ML estimates for materials that may not exist

Nd₄O₅Se (011̄2) surface in P3̄m1, from the bulk band edges; ML-r2SCAN meta-GGA (remark: 4f levels left out); ionization potential 4.50 eV
CaAg₂GeTeSe₃ (001) surface in I4̄2m, from the bulk band edges; ML-r2SCAN+rVV10; ionization potential 5.19 eV